# Surrogate-model predictions for known or invented materials

In2S3 (Cc), point defect Cr_In / ML-HSE06 hybrid DFT (remark: further charges may be stable) / trap level E_t − E_v (+1/0): 0.31 eV
HfAuF6 (I4/mmm), point defect F_i / ML-HSE06 hybrid DFT (remark: further charges may be stable) / trap level E_t − E_v (+1/0): 0.35 eV
Ga3YN4 (P-43m), point defect v_N / ML-r2SCAN with HSE06 band edges (remark: further charges may be stable) / trap level E_t − E_v (+1/0): 2.43 eV
Co3InSnS2 (R-3m), Bi on S's site / ML-r2SCAN with HSE06 band edges (remark: further charges may be stable) / trap level E_t − E_v (+1/0): 0.26 eV
Al2Li2SiO6 (C222), point defect O_i / ML-r2SCAN with HSE06 band edges (remark: further charges may be stable) / trap level E_t − E_v (+1/0): 1.15 eV
ordered Rb2.5Li0.5Bi (P6_3/mmc), point defect v_Bi / ML-HSE06 hybrid DFT (remark: further charges may be stable) / trap level E_t − E_v (+1/0): 0.57 eV
Ag2VO6As (P-1), point defect F_O / ML-HSE06 hybrid DFT (remark: further charges may be stable) / trap level E_t − E_v (+1/0): 1.50 eV
Ca3(BO3)2 (R-3c), Ga on B's site / ML-r2SCAN with HSE06 band edges (remark: further charges may be stable) / trap level E_t − E_v (+1/0): 1.22 eV
AgAlO2 (Pna21), Dy on Al's site / ML-r2SCAN with HSE06 band edges (remark: further charges may be stable; 4f levels left out) / trap level E_t − E_v (+1/0): 0.67 eV
SrIn2Se4 (Fddd), Sn on In's site / ML-DD-RSH-CAM (remark: further charges may be stable) / trap level E_t − E_v (+1/0): 2.34 eV
GaAlAg2O4 (P-3m1), point defect Si_Ga / ML-r2SCAN with HSE06 band edges (remark: further charges may be stable) / trap level E_t − E_v (+1/0): 2.38 eV
Ti2PtBa4O10 (Cmce), point defect H_i / ML-r2SCAN with HSE06 band edges (remark: further charges may be stable) / trap level E_t − E_v (+1/0): 2.61 eV
NiSr2Na4BaTe4F4 (P-1), point defect v_F / ML-r2SCAN with HSE06 band edges (remark: further charges may be stable) / trap level E_t − E_v (+1/0): 1.14 eV
VAlO4 (P-1), point defect F_O / ML-HSE06 hybrid DFT (remark: further charges may be stable) / trap level E_t − E_v (+1/0): 2.54 eV
Sn3In2Mg3As6O21 (R-3), point defect v_O / ML-r2SCAN with HSE06 band edges (remark: further charges may be stable) / trap level E_t − E_v (+1/0): 1.98 eV
BiAcOS2 (C2/m), point defect Dy_Ac / ML-HSE06 hybrid DFT (remark: further charges may be stable; 4f levels left out) / trap level E_t − E_v (+1/0): 0.09 eV